# Predictions of a model fitted to DFT (not first-principles results)

orthorhombic intermetallic Ti4MoMn3 [Cmmm] by ML-r2SCAN → shear modulus G 43.9 GPa
rhombohedral Pb2CdGeTe4 [R-3m] by ML-r2SCAN+rVV10 → estimated band gap 0.53 eV
rhombohedral Ti2Cu2P3 (titanium copper phosphide) [R-3m] by ML-r2SCAN → intraband plasma frequency 3.29 eV
In0.25Ga0.75As/Al0.625Ga0.375Sb on In0.75Ga0.25As(001) by ML-HSE06 + SOC (remark: this method failed a lab check) → conduction-band edge of the second layer above that of the first layer 1.03 eV